Surrogate-model predictions

crystal & symmetry & case & functional & remark & result \\
\hline
bixbyite indium sesquioxide & #206 & Ni$_{\mathrm{i}}$–Cl$_{\mathrm{i}}$ & ML-predicted HSE & - & binding energy (positive if they attract) (Fermi level at the host's own trapped hole's level) -0.5 eV \\
alpha-aluminium oxide & - & v$_{\mathrm{Al}}$–v$_{\mathrm{Al}}$ & surrogate HSE & - & binding energy (positive if they attract) (v_Al(-2) + v_Al(-1) → v_Al–v_Al(-3)) 0.58 eV \\
MoS2 & P63/mmc & Lu migration by the interstitial mechanism, bulk 2H, charge +3 & surrogate r²SCAN & - & migration barrier 1.46 eV \\
monoclinic hafnium dioxide & - & Li$_{\mathrm{i}}$–Te$_{\mathrm{O}}$ & estimated HSE & - & binding energy (positive if they attract) (Te_O(+2) + Li_i(+1) → Te_O–Li_i(+3)) -0.02 eV \\
α-quartz SiO2 & P3221 & Ca on Si's site next to Y on Si's site & ML-HSE & shallow levels aren't counted & transition level above valence band (0/-1) 2.45 eV \\
cubic scandium(III) oxide & - & Cu$_{\mathrm{Sc}}$–Cl$_{\mathrm{O}}$ & ML-HSE & shallow levels aren't counted & transition level above valence band (-1/-2) 5.63 eV \\
germanium-I & - & Sn$_{\mathrm{Ge}}$–Si$_{\mathrm{Ge}}$ & estimated HSE & - & binding energy (positive if they attract) (Si_Ge(0) + Sn_Ge(0) → Si_Ge–Sn_Ge(0)) 0.01 eV \\
diamond cubic elemental silicon & - & Au$_{\mathrm{Si}}$–Al$_{\mathrm{Si}}$ & surrogate HSE & - & binding energy (positive if they attract) (Al_Si(-1) + Au_Si(+1) → Al_Si–Au_Si(0)) 1.14 eV \\